ML estimates for real and hypothetical materials (not simulated directly):

crystal & space group & theory & lowest plasma frequency [eV] \\
\hline
Ca$_2$Ni$_4$RuGe$_3$ & P$\bar{4}$m2 & ML-r2SCAN meta-GGA & 2.1 \\
ZrTi2Al2 & P4/mbm & ML-r2SCAN meta-GGA & 1.6 \\
LaNiSi2 & I4/mmm & ML-r2SCAN+rVV10 & 3.0 \\
Sr$_3$Hg$_4$In$_2$ & C2/m & ML-r2SCAN meta-GGA & 3.0 \\
Sr$_3$Mg$_2$Cu$_7$ & R$\bar{3}$m & ML-r2SCAN meta-GGA & 3.8 \\
Zr$_2$In$_3$GaCu$_3$Ni$_3$ & P4mm & ML-r2SCAN meta-GGA & 3.4 \\
Sr$_9$Mg$_{18}$Pd$_{10}$Au$_5$ & Pnma & ML-r2SCAN meta-GGA & 2.5 \\
Ni$_5$Pt$_2$Ga$_2$ & I4$_1$/a & ML-r2SCAN meta-GGA & 3.7 \\
MnPtNi2 & C2/m & ML-r2SCAN meta-GGA & 4.2 \\
YMg$_2$Pt$_9$ & R$\bar{3}$m & ML-r2SCAN meta-GGA & 3.1 \\
Sc4GePTe2 & P2/m & ML-r2SCAN meta-GGA & 2.7 \\
Na$_5$Ca$_2$ & I4/mmm & ML-r2SCAN meta-GGA & 4.5 \\
Sr$_8$ZnGa$_2$ & C2/m & ML-r2SCAN meta-GGA & 1.2 \\
ordered Al$_{1.5}$Ga$_{0.5}$CuRh$_3$ & I$\bar{4}$m2 & ML-r2SCAN meta-GGA & 4.9 \\
Zr$_2$Fe$_2$C$_3$ & C2/m & ML-r2SCAN meta-GGA & 1.8 \\
Ag$_6$VW & Amm2 & ML-r2SCAN meta-GGA & 2.9 \\
Y$_2$Mg$_5$In$_2$GaCu$_8$ & P31m & ML-r2SCAN meta-GGA & 4.1 \\
Pt8In2Au & C2/m & ML-r2SCAN meta-GGA & 3.4 \\
MgZr$_2$Pt$_9$ & P1 & ML-r2SCAN meta-GGA & 2.9 \\
Y2IrSn & Cmcm & ML-r2SCAN meta-GGA & 1.9 \\
Sr$_4$Zn$_7$Ga$_2$Ag$_5$Rh & I4mm & ML-r2SCAN meta-GGA & 3.2 \\
Ag$_2$AlSn & P4/mmm & ML-r2SCAN meta-GGA & 6.7 \\
Zr6NbAg2 & P-62m & ML-r2SCAN meta-GGA & 2.4 \\
Mo$_{4}$Ni$_{4}$Mn$_{2}$YN$_{5}$ & P$\bar{3}$m1 & ML-r2SCAN meta-GGA & 1.1 \\
Ba$_4$PtAg$_3$ & Pm & ML-r2SCAN meta-GGA & 2.2 \\
Zn5Co6Ir5Au5 & Immm & ML-r2SCAN meta-GGA & 3.0 \\
Ti$_4$Ni$_2$Ga$_5$ & P2/m & ML-r2SCAN meta-GGA & 1.8 \\
Sn$_3$AsTeSe & C2 & ML-r2SCAN+rVV10 & 3.4 \\
NiGa$_6$In$_5$ & Immm & ML-r2SCAN meta-GGA & 5.8 \\
ZrWNb$_{14}$ & Cmmm & ML-r2SCAN meta-GGA & 5.8 \\
Sr$_3$Cu$_3$Pt & Cmcm & ML-r2SCAN meta-GGA & 2.4 \\
BaSc5Cu2 & Immm & ML-r2SCAN meta-GGA & 1.6 \\